{"compound": "Ca0.5Pb0.5Zr0.5Sn0.5O3/SrHfO3 on SrTiO3(001)", "method": "an ML model of a dielectric-dependent hybrid with spin–orbit coupling", "remark": "this method failed a lab check", "CBM of SrHfO3 relative to Ca0.5Pb0.5Zr0.5Sn0.5O3 [eV]": 0.58}